Machine-learning estimates, not calculations

Compound  Theory  Remark  Work of separation [J/m²]
ThNi2(10-10) [P6/mmm]/CoPt(001) [P4/mmm] junction  ML-predicted r2SCAN+rVV10  -  4.6
Pm-3m MgPd(111) on F-43m ZnS(111)A  ML-predicted r2SCAN+rVV10  this method failed a lab check: work of separation  1.4
F-43m GaSb(100) on Fm-3m ZrO2(111)  ML-predicted r2SCAN+rVV10  -  0.7
PrCd(100) [Pm-3m]/Ta5Ge3(110) [I4/mcm] junction  ML-predicted r2SCAN+rVV10  -  2.9
SrRuO3(100) [Pnma]/Pt(110) [Fm-3m] junction  ML-predicted r2SCAN+rVV10  -  2.8
Y2C(0001) [R-3m]/Li3N(10-10) [P6/mmm] junction  ML-predicted r2SCAN+rVV10  this method failed a lab check: work of separation  1
NaCl(110) [Fm-3m]/AgCoO2(10-10) [P63/mmc] junction  ML-predicted r2SCAN+rVV10  -  0.5
Ti9Se2(010) [Pbam]/NaErS2(10-11) [R-3m] junction  ML-predicted r2SCAN+rVV10  this method failed a lab check: work of separation  1.5
Fd-3m MgRh2O4(111) on P63/m Ba4Ta2O9(0001)  ML-predicted r2SCAN+rVV10  -  1.9
P63/mmc AlTi4N3(0001) on Fm-3m Rh(111)  ML-predicted r2SCAN+rVV10  -  6.2
Fm-3m TaC(100) on R32 Ni3S2(10-11)  ML-predicted r2SCAN+rVV10  -  1.5
Fe3O4(100) [Fd-3m]/CaMg2N2(0001) [P-3m1] junction  ML-predicted r2SCAN+rVV10  this method failed a lab check: work of separation  1.9
NiSi2(110) [Fm-3m]/Cu3TaSe4(110) [P-43m] junction  ML-predicted r2SCAN+rVV10  this method failed a lab check: work of separation  1
BaSe3(001) [P-421m]/Cs2PtCl6(100) [Fm-3m] junction  ML-predicted r2SCAN+rVV10  -  0.2
Pt2Ge3(201) [Pnma]/Mo3Al2C(100) [P4132] junction  ML-predicted r2SCAN+rVV10  -  3.1
WSi2(001) (molybdenum disilicide structure)–Ru(0001) interface  ML-predicted r2SCAN+rVV10  this method has passed no lab check, and failed one on pairs that react  4.6
YRh2(111) [Fd-3m]/MoO3(100) [Pnma] junction  ML-predicted r2SCAN+rVV10  this method failed a lab check: work of separation  3.6
MoP(10-11) [P-6m2]/CaCN2(01-12) [R-3m] junction  ML-predicted r2SCAN+rVV10  this method failed a lab check: work of separation  0.9
Zr2Ni(110) [I4/mcm]/LaZn(110) [Pm-3m] junction  ML-predicted r2SCAN+rVV10  -  2.5
LaS(100) [Fm-3m]/KI(110) [Fm-3m] junction  ML-predicted r2SCAN+rVV10  this method failed a lab check: work of separation  0.4
P42/mnm MnF2(100) on R-3m AgScO2(01-12)  ML-predicted r2SCAN+rVV10  -  0.8
Pm-3m ScAl3(110) on P-3m1 Co2AlSi2(01-11)  ML-predicted r2SCAN+rVV10  -  2.9
P-3c1 Mg4Ta2O9(0001) on P63mc AlN(10-10)  ML-predicted r2SCAN+rVV10  -  2
Co(110) [Fm-3m]/PdGa(110) [P213] junction  ML-predicted r2SCAN+rVV10  -  3.6